Output of a DFT surrogate for known or invented materials (not first-principles results)

1. HfSi2/3C-SiC (100) metal-semiconductor junction: ML-r2SCAN interface energy 2.11 J/m²
2. Sc3In/c-BN (001) metal-semiconductor junction: ML-r2SCAN interface energy 1.04 J/m²
3. ErAu2/SiGe (100) metal-semiconductor junction: ML-r2SCAN interface energy 0.63 J/m²
4. YZn12/Si (100) metal-semiconductor junction, with segregated Mo: ML-r2SCAN interface energy 0.99 J/m²